Output of a DFT surrogate for materials that may not exist (not first-principles results).

We ran ML-r2SCAN meta-GGA on amorphous lanthanum tungsten aluminum oxide (W/(La+W+Al) = 0.3, Al/(La+W+Al) = 0.22) (remark: a learned potential made the glass) and found that its static relative permittivity ε_r is 16.5.
We ran ML-r²SCAN+U+rVV10 on CaMn12V3Br32 (space group No. 166) (remark: without LO-TO splitting) and found that its highest optical phonon frequency at Γ is 246 cm-1.